# Learned estimates of DFT results for real and hypothetical materials

Q: What does ML-r²SCAN give for Au1 Cu1 Ga1 (space group I4mm)?
A: The V/N is 15.0 A^3/atom.

Q: What does ML-HSE06 give for Gd4 O7 Pd1 (space group P-1)?
A: The estimated smallest direct gap is 2.74 eV.

Q: What does ML-r²SCAN give for Au1 Mg14 Y1 (space group P4/mmm)?
A: The resistivity × MFP, worst axis is 18.5 ×10⁻¹⁶ Ω m².

Task: estimate the ML-r2SCAN+rVV10 result for C₂₆H₁₀F₂N₄S₂ (space group P-1).
Answer: estimated direct-gap volume deformation potential aV 0.48 eV

Q: What does ML-r²SCAN give for As1 Ba2 I1 (space group R-3m)?
A: The estimated smallest direct gap is 1.51 eV.

Q: What does ML-r2SCAN+rVV10 give for C8H6N2O2 (space group P-1)?
A: The density of states effective mass for electrons is 5.6 m_e.

Q: What does ML-r2SCAN+rVV10 shifted to the HSE06 gap give for Cs2 Mg1 P1 S4 (space group I222)?
A: The long-wavelength Δn is 0.058.

Q: What does ML-r2SCAN+rVV10 and r2SCAN give for Ra2 Se2 Te9 Zn6 (space group P3m1)?
A: The maximum shear piezoelectric charge constant is 7.5 pC/N.

Q: What does ML-r2SCAN+rVV10 give for K3Y3ZrS8 (space group R-3m) (at 300 K)?
A: The median free path of the heat carriers is 27.3 nm.

Q: What does ML-r2SCAN shifted to the HSE06 gap give for Na2 O9 Sr1 V3 (space group P2)?
A: The direct absorption onset at α = 10 μm⁻¹ is 3.77 eV.

Task: estimate the ML-HSE06 result for Na(AsH₃)CAs (space group Pbcm).
Answer: estimated smallest direct gap 2.62 eV

Task: estimate the ML-r²SCAN result for Sc5Al3Si2Pd2Rh (space group C2).
Answer: ħω_p,min 1.89 eV